Estimated by a model fitted to DFT

We ran ML-estimated HSE on the complex formed by a copper interstitial and silicon-site iron in alpha-quartz SiO2 in P3_221 and found that its binding energy (positive if they attract) (Fe_Si(0) + Cu_i(+1) → Fe_Si–Cu_i(+1)) is 1.99 eV. When the complex formed by tin-site niobium and oxygen-site arsenic in rutile SnO2 is calculated with ML-HSE, the binding energy (positive if they attract) (As_O(0) + Nb_Sn(+1) → As_O–Nb_Sn(+1)) is 0.35 eV. When the complex formed by a manganese interstitial and substitutional germanium in Si is calculated with ML-predicted HSE (remark: shallow levels aren't counted), the transition level above valence band (+2/+1) is 0.34 eV. We ran ML-HSE on the complex formed by a hydrogen interstitial and a copper interstitial in m-HfO2 and found that its binding energy (positive if they attract) (Cu_i(-1) + H_i(-1) → Cu_i–H_i(-2)) is 0.15 eV. When Mg on Zn's site next to Ta on Zn's site in wurtzite ZnO in P63mc is calculated with surrogate HSE, the binding energy (positive if they attract) (Fermi level at the conduction band's bottom) is 0.01 eV. We ran ML-estimated HSE on diffusion of gallium-site nickel via gallium vacancies in GaAs (net charge 0) and found that its migration barrier is 2.24 eV. We ran ML-HSE on Y on Al's site next to interstitial Li in α-Al2O3 in R-3c and found that its binding energy (positive if they attract) (between neutral defects) is 0.52 eV. We ran ML-predicted HSE on Mo on Al's site next to Si on Al's site in zinc-blende AlAs in F-43m and found that its binding energy (positive if they attract) (Mo_Al(-1) + Si_Al(+1) → Mo_Al–Si_Al(0)) is 0.44 eV. We ran ML-estimated HSE on a nitrogen divacancy in β-Si3N4 in P6_3/m and found that its binding energy (positive if they attract) (v_N(-2) + v_N(-1) → v_N–v_N(-3)) is 0.6 eV. We ran ML-HSE on the complex formed by indium-site boron and phosphorus-site arsenic in InP and found that its binding energy (positive if they attract) (As_P(0) + B_In(0) → As_P–B_In(0)) is 0.16 eV. When the complex formed by germanium-site zirconium and germanium-site antimony in alpha-quartz GeO2 is calculated with ML-estimated HSE, the binding energy (positive if they attract) (between neutral defects) is 0.18 eV. When the complex formed by aluminum-site zirconium and aluminum-site zinc in AlN is calculated with ML-estimated HSE (remark: shallow levels aren't counted), the transition level above valence band (+1/0) is 0.4 eV. We ran ML-HSE on interstitial hafnium diffusion in rhombohedral LiTaO3 in R3c (doubly positive) and found that its migration barrier is 2.3 eV. We ran ML-HSE on Ag on Ge's site next to interstitial Cu in diamond-cubic Ge in Fd-3m and found that its binding energy (positive if they attract) (between neutral defects) is 1.25 eV. When Si on O's site next to interstitial H in HfZrO4 in Pc (an ordered alloy) is calculated with ML-predicted HSE, the binding energy (positive if they attract) (Si_O(0) + H_i(+1) → Si_O–H_i(+1)) is 1.03 eV. We ran ML-predicted HSE on the complex formed by gallium-site tantalum and gallium-site manganese in GaN (remark: shallow levels aren't counted) and found that its transition level above valence band (+1/0) is 2.84 eV. When the complex formed by a hydrogen interstitial and silicon-site sulfur in zinc-blende Si0.5Ge0.5 in F-43m (ordered alloy structure) is calculated with ML-predicted HSE, the binding energy (positive if they attract) (between neutral defects) is 1.41 eV. We ran ML-HSE on the complex formed by oxygen-site nitrogen and copper-site beryllium in cuprite Cu2O and found that its binding energy (positive if they attract) (Be_Cu(+1) + N_O(-1) → Be_Cu–N_O(0)) is 1.16 eV. We ran ML-predicted r²SCAN on interstitial hafnium diffusion in 3C-SiC in F-43m (singly positive) and found that its migration barrier is 1.8 eV. When Ge on Zr's site next to W on Zr's site in monoclinic ZrO2 in P21/c is calculated with ML-predicted HSE (remark: shallow levels aren't counted), the transition level above valence band (+2/+1) is 3.14 eV. We ran surrogate HSE on the complex formed by a carbon interstitial and gallium-site hafnium in beta-Ga2O3 (remark: shallow levels aren't counted) and found that its transition level above valence band (+2/+1) is 2.74 eV. When the complex formed by zinc-site zirconium and gallium-site arsenic in InGaZnO4 in P2/m (ordered alloy structure) is calculated with estimated HSE (remark: shallow levels aren't counted), the transition level below conduction band (+4/+2) is 0.94 eV. We ran estimated HSE on the complex formed by a nitrogen self-interstitial and a beryllium interstitial in Si2N2O in Cmc2_1 and found that its binding energy (positive if they attract) (Be_i(0) + N_i(-2) → Be_i–N_i(-2)) is 2.72 eV. We ran surrogate HSE on the complex formed by aluminum-site niobium and lanthanum-site lithium in rhombohedral LaAlO3 in R-3c and found that its binding energy (positive if they attract) (Li_La(-1) + Nb_Al(+2) → Li_La–Nb_Al(+1)) is 0.72 eV. We ran ML-estimated HSE on the complex formed by a fluorine interstitial and beryllium-site calcium in wurtzite BeO and found that its binding energy (positive if they attract) (Ca_Be(0) + F_i(+1) → Ca_Be–F_i(+1)) is 1.11 eV. We ran ML-estimated HSE on the complex formed by tungsten-site titanium and tungsten-site tantalum in 2H-WSe2 (remark: shallow levels aren't counted) and found that its transition level above valence band (-1/-2) is 0.65 eV. We ran surrogate HSE on interstitial bromine diffusion in zinc-blende BN in F-43m (singly positive) and found that its migration barrier is 2.6 eV.